Predictions of a model fitted to DFT for possibly hypothetical materials (not calculations)

Formula, Space group, Method, Resistivity at 300 K [μΩ cm]
trigonal ZrTaBeRh3, P3m1, ML-r2SCAN meta-GGA, 48
trigonal MnTiTe2, P-3m1, ML-r2SCAN meta-GGA, 87
hexagonal Zr6AlSn2, P-62m, ML-r2SCAN meta-GGA, 50
tetragonal HfScNi4As4, P4/nmm, ML-r2SCAN meta-GGA, 50
orthorhombic LuFe4Ge2, Pnnm, ML-r2SCAN meta-GGA, 45.0
cubic LuV4CrCdCu4, F-43m, ML-r2SCAN meta-GGA, 85
orthorhombic Sc2Nb9Cu, Pmm2, ML-r2SCAN meta-GGA, 94
trigonal Hf3O2N, P-3m1, ML-PBEsol + spin-orbit coupling, 44.2
orthorhombic MnGe3, Fmmm, ML-DFT (PBEsol), 55
hexagonal Pr10Cs3S3, P-62m, ML-r2SCAN meta-GGA, 148
orthorhombic TiGa3Si2, Cmc21, ML-r2SCAN meta-GGA, 33.6
orthorhombic Ni3GaSe2, Immm, ML-r2SCAN meta-GGA, 30.7
rhombohedral ordered In2Ga0.5Al0.5Mg, R3m, ML-r2SCAN meta-GGA, 10.8
Mg3Ti8H2NCl6, R-3m, ML-r2SCAN meta-GGA, 112
tetragonal Sc2ZrAlO, P4/mmm, ML-r2SCAN meta-GGA, 43.0
rhombohedral La2Pd6B, R-3m, ML-r2SCAN meta-GGA, 30.1
tetragonal MnV12GaMo2, I4/mmm, ML-r2SCAN meta-GGA, 56
hexagonal Zr5BSb3, P63/mcm, ML-r2SCAN meta-GGA, 61
tetragonal ZrTaCr7Si7N16, I-4m2, ML-r2SCAN meta-GGA, 48
Ag3ZrCo, P21/m, ML-r2SCAN meta-GGA, 32.5
orthorhombic Cu4Te5Si, Pmmn, ML-r2SCAN meta-GGA, 59
cubic CaCo, Pm-3m, ML-r2SCAN meta-GGA, 21.0
Ta5N3, P31m, ML-r2SCAN meta-GGA, 52
triclinic ThSc3Ti7N10, P-1, ML-r2SCAN meta-GGA, 50